Neural-network predictions for real and hypothetical materials

With ML-DFT (r2SCAN), we obtain for Sr2RhCu2 in C2/m a plasma frequency of 2.97 eV. With ML-DFT (r2SCAN), we obtain for IrAl3 in P63/mmc, hexagonal a plasma frequency of 3.86 eV. With ML-DFT (r2SCAN), we obtain for MgPd5Te2 in I4/mmm, tetragonal a plasma frequency of 3.65 eV. Calculations on Rb2MgI in Cmcm, orthorhombic with ML-r2SCAN+rVV10 yield a plasma frequency of 2.06 eV. With ML-DFT (r2SCAN), we obtain for HfMgMn2Ir2Al2 in P-4m2 a plasma frequency of 2.37 eV. Calculations on La2Ir4P3 in I-4m2, tetragonal with ML-DFT (r2SCAN) yield a plasma frequency of 2.25 eV. With ML-DFT (r2SCAN), we obtain for MgNi19Ge7As7P2 in Pm, monoclinic a plasma frequency of 3.37 eV. Calculations on AgBi2GeSe4 in P2/m, monoclinic with ML-r2SCAN+rVV10 yield a plasma frequency of 4.22 eV. Calculations on Ni4BeGa3 in R-3m, rhombohedral with ML-DFT (r2SCAN) yield a plasma frequency of 6.41 eV. With ML-DFT (r2SCAN), we obtain for Li16La12Th3SnS32 in R3m a plasma frequency of 0.93 eV. With ML-DFT (r2SCAN), we obtain for Hf3Al6Sn6As2Au16 in Cm, monoclinic a plasma frequency of 3.39 eV. Calculations on Mg8Zn3In5Rh3 in R-3m with ML-DFT (r2SCAN) yield a plasma frequency of 4.42 eV. Calculations on Y2PaPt2 in P4/mbm, tetragonal with ML-DFT (r2SCAN) yield a plasma frequency of 2.51 eV. Calculations on Ni2Pd3Cu in C2/m with ML-DFT (r2SCAN) yield a plasma frequency of 5.14 eV. With ML-DFT (r2SCAN), we obtain for Sr3La6Pd10Au5 in R-3m a plasma frequency of 2.70 eV. With ML-DFT (r2SCAN), we obtain for EuIr2B2 in Fddd, orthorhombic a plasma frequency of 2.58 eV. Calculations on Ca10Mg12VMoIr6 in P3m1 with ML-DFT (r2SCAN) yield a plasma frequency of 2.30 eV. Calculations on Dy4In15Ga9Hg in P4/mmm with ML-DFT (r2SCAN) yield a plasma frequency of 4.59 eV. Calculations on Sr2Ca2Mn3 in Cmmm, orthorhombic with ML-DFT (r2SCAN) yield a plasma frequency of 2.26 eV. With ML-DFT (r2SCAN), we obtain for Mn5CoGa6 in Cmmm, orthorhombic a plasma frequency of 3.56 eV. Calculations on SiSn2Sb12As3P6 in P-1, triclinic with ML-r2SCAN+rVV10 yield a plasma frequency of 2.40 eV. With ML-DFT (r2SCAN), we obtain for Sr2NbSn2Pd4 in I4/mmm a plasma frequency of 3.11 eV. Calculations on Nb6IrAu in Imma, orthorhombic with ML-DFT (r2SCAN) yield a plasma frequency of 3.56 eV. Calculations on Ta2NbBi in P4/nmm, tetragonal with ML-DFT (r2SCAN) yield a plasma frequency of 3.81 eV. Calculations on Y3Mg50Zr in P3m1 with ML-DFT (r2SCAN) yield a plasma energy in r2SCAN of 2.86 eV. Calculations on Nb4Sb5Pd5Pt4Rh2 in P4/mmm, tetragonal with ML-DFT (r2SCAN) yield a plasma frequency of 3.30 eV. Calculations on La8Zn3Pt6Au4 in P63/mmc, hexagonal with ML-DFT (r2SCAN) yield a plasma frequency of 2.31 eV. Calculations on CaCu3In2 in P6/mmm, hexagonal with ML-DFT (r2SCAN) yield a plasma frequency of 5.62 eV. Calculations on Cr6CoNi2RhO2 in P3m1 with ML-DFT (r2SCAN) yield a plasma frequency of 1.71 eV. Calculations on Mn7BeB8Au2 in P4/mbm, tetragonal with ML-DFT (r2SCAN) yield a plasma frequency of 2.50 eV. With ML-DFT (r2SCAN), we obtain for Zr2Mn6Cr3Co18 in P213, cubic a plasma frequency of 2.00 eV. Calculations on CrFeIr in P-6m2, hexagonal with ML-DFT (r2SCAN) yield a plasma frequency of 3.61 eV.